Machine-learning estimates, not calculations

wurtzite ZnO [P63mc], one Ti atom in place of a host Zn atom with the B-on-Zn substitution as its nearest neighbour by ML-estimated HSE06 → binding energy of the pair in charge state +3 -0.63 eV
Ge-I, C_Ge-Zn_Ge complex by surrogate HSE06 → complex binding energy for total charge -2 0.4 eV
4H-SiC, complex of Pt substituting for Si and a Sc_Si substitution by surrogate HSE06 → binding energy of the complex formed via Pt_Si(0) + Sc_Si(-1) → Pt_Si–Sc_Si(-1) 0.2 eV
zinc-blende InP, Ni_In-V_P complex by estimated HSE06 → binding energy of the neutral pair 1.79 eV
argutite (germania), complex formed by vanadium in an interstitial position and substitutional In on the Ge site by surrogate HSE → binding energy (positive if they attract) (In_Ge(-1) + vanadium_i(+3) → In_Ge–vanadium_i(+2)) 1.52 eV
wurtzite GaN [P63mc], Mn on Ga's site next to Zn on Ga's site by ML-estimated HSE06 → binding energy at E_F = the valence band's top 0.75 eV
θ-Al2O3 [C2/m], F_i interstitial beside Mo replacing an Al atom by ML-HSE06 → energy lowering upon pairing, Mo_Al(+2) + F_i(-1) → Mo_Al–F_i(+1) 1.68 eV
bixbyite In2O3, nearest-neighbor pair of a W_In substitution and Ti in place of one In atom by ML-HSE06 → complex binding energy with E_F at the conduction band's bottom -0.51 eV